At the ML-DFT-r2SCAN level, silver(I) bromide (AgBr) (space group Fm$\bar{3}$m) shows a strongest infrared line's intensity of 139 km/mol.